Surrogate-model predictions

{"compound": "tetragonal SrNb₄O₆(001)/tetragonal TeO₂(101) stack", "method": "surrogate r2SCAN+rVV10", "remark": "this method failed a lab check: work of separation", "W_sep [J/m^2]": 1.47}